A fitted model's guesses for possibly hypothetical materials (not simulated directly).

Task: estimate the ML model of a dielectric-dependent hybrid with spin–orbit coupling result for Sr0.5Pb0.5TiO3/KNbO3, coherently strained to (001)-oriented LaAl0.5Ga0.5O3 (remark: this method failed a lab check).
Answer: hole barrier from the first layer into the second 1.3 eV

Q: What does an ML model of a dielectric-dependent hybrid with spin–orbit coupling give for KTa0.5Nb0.5O3/LaGa0.5Sc0.5O3, coherently strained to (001)-oriented NdGaO3 (remark: this method failed a lab check)?
A: The hole barrier from the first layer into the second is -0.1 eV.

Q: What does an ML model of a dielectric-dependent hybrid with spin–orbit coupling give for β-Al0.5Ga1.5O3/β-Al0.25In0.25Ga1.5O3, coherently strained to (010)-oriented β-Al0.75In0.25GaO3 (remark: this method failed a lab check)?
A: The hole barrier from the first layer into the second is 0.1 eV.

Task: estimate the ML model of a dielectric-dependent hybrid with spin–orbit coupling result for β-Al0.5Ga1.5O3/β-In0.5Ga1.5O3, coherently strained to (001)-oriented β-Ga2O3 (remark: this method failed a lab check).
Answer: hole barrier from the first layer into the second -0.1 eV

Task: estimate the ML model of a dielectric-dependent hybrid with spin–orbit coupling result for Sr0.5Ca0.5HfO3/BaSn0.5Ge0.5O3, coherently strained to (001)-oriented BiInO3 (remark: this method failed a lab check).
Answer: hole barrier from the first layer into the second -0.3 eV

Q: What does an ML model of a dielectric-dependent hybrid with spin–orbit coupling give for La0.5Bi0.5AlO3/LaAlO3, coherently strained to (001)-oriented Sr0.5Pb0.5Ti0.75Ge0.25O3 (remark: this method failed a lab check)?
A: The hole barrier from the first layer into the second is 0.2 eV.

Task: estimate the ML model of a dielectric-dependent hybrid with spin–orbit coupling result for BaHf0.75Ge0.25O3/YLuO3, coherently strained to (001)-oriented KTaO3 (remark: this method failed a lab check).
Answer: hole barrier from the first layer into the second -0.8 eV

Task: estimate the ML model of a dielectric-dependent hybrid with spin–orbit coupling result for β-Al1.25Ga0.75O3/β-Al0.5In0.5GaO3 on β-Ga2O3(001) (remark: this method failed a lab check).
Answer: hole barrier from the first layer into the second -0.4 eV

Q: What does an ML model of a dielectric-dependent hybrid with spin–orbit coupling give for YScO3/SrSn0.25Ti0.75O3, coherently strained to (001)-oriented Ba0.5Sr0.5HfO3 (remark: this method failed a lab check)?
A: The hole barrier from the first layer into the second is -0.2 eV.

Task: estimate the ML model of a dielectric-dependent hybrid with spin–orbit coupling result for β-In0.25Ga1.75O3/β-AlGaO3, coherently strained to (001)-oriented β-AlIn0.25Ga0.75O3 (remark: this method failed a lab check).
Answer: hole barrier from the first layer into the second 0.1 eV

Q: What does an ML model of a dielectric-dependent hybrid with spin–orbit coupling give for β-AlIn0.25Ga0.75O3/β-AlGaO3 on β-Al0.75Ga1.25O3(−201) (remark: this method failed a lab check)?
A: The hole barrier from the first layer into the second is 0.2 eV.

Task: estimate the ML model of a dielectric-dependent hybrid with spin–orbit coupling result for CaSnO3/La0.5Bi0.5Al0.25Sc0.75O3, coherently strained to (001)-oriented SrTiO3 (remark: this method failed a lab check).
Answer: hole barrier from the first layer into the second -1.7 eV